- a-Zn20.6Si14.8La5.8O58.8: ML-r²SCAN (remark: a learned potential made the glass) static dielectric constant 11.2
- a-Hf19.4La17.9O56.4N6.3: ML-r²SCAN (remark: a learned potential made the glass) static dielectric constant 23.0